## monoclinic double perovskite strontium cobalt tungstate
ML-r2SCAN results
electron effective mass: 3.0 electron masses